* Ti6RhSb2 (space group P-62m): ML-r2SCAN meta-GGA ħω_p 2.40 eV